Properties predicted by machine learning for materials that may not exist (not first-principles results):

crystal; symmetry; case; theory; remark; result
W15O42(PO4)2; R-3; -; ML-r2SCAN; -; electronic dielectric constant 4.96
LiHgAlSe3; Cm; Li migration by the vacancy mechanism, charge: 1, path: the easiest; ML-r2SCAN+rVV10 on a learned potential's paths; -; migration barrier 0.64 eV
CuMg2InSe4; I-42m; neutral Cu vacancy, Cu-rich; ML-r2SCAN; -; formation energy E_f 0.75 eV
Ge0.375Si0.625/Ge0.40625Si0.59375 heterojunction grown on Si0.5Ge0.5(001); -; -; ML-HSE06+SOC; this method failed a lab check; conduction band lineup (Si0.59375Ge0.40625 measured from Si0.625Ge0.375) 0.03 eV
a-TiO2-HfO2-Y2O3-SiO2 (molar ratio 37.6:35.3:17.6:9.4); -; -; ML-r2SCAN; a learned potential made the glass; ε(0) 19.9
triclinic Lu2In20Te38S3; P1; (010) surface plane; ML-r2SCAN; -; r²SCAN ΔE_ads(O) 0.95 eV
rhombohedral calcium tin oxide (CaSnO3); R-3; neutral vacant Ca site, calcium chemical potential at its upper limit; ML-r2SCAN; -; formation energy E_f 10.66 eV
SrBaSi(100) (Pnma) with a CaTi2O4(001) (Cmcm) overlayer; -; -; ML-r2SCAN+rVV10 with HSE06 band edges; this method failed a lab check; n-type Schottky barrier 0.24 eV
InAlF6; R-3; -; ML-r2SCAN; -; static k value 5.29
a-SiO2-P2O5-Ta2O5 (molar ratio 71.8:21.2:7.1); -; -; ML-r2SCAN+rVV10; a learned potential made the glass; ρ 2.90 g/cm3
orthorhombic Ca2BP2Cl; Pnma; (001) surface plane; ML-r2SCAN; -; ionization potential (IP) 4.77 eV
orthorhombic ZrMoIn; Pnma; -; ML-r2SCAN; -; K_0 132 GPa
Sb(0001) on top of PbF2(111); -; -; ML-r2SCAN+rVV10 with HSE06 band edges; -; n-type Schottky barrier 2.49 eV
TiN(100) (Fm-3m)/Sc2O3(110) (Ia-3) interface; -; -; ML-r2SCAN+rVV10; this method failed a lab check; work of separation 1.32 J m⁻²
NiSi2(111)–GaSe monolayer interface; -; -; ML-r2SCAN+rVV10 with HSE06 band edges; this method failed a lab check; n-type Schottky barrier 1.20 eV
P63/mmc NiSb(10-11) on Fm-3m TaN(100); -; -; ML-r2SCAN+rVV10; this method failed a lab check; work of separation 2.18 J m⁻²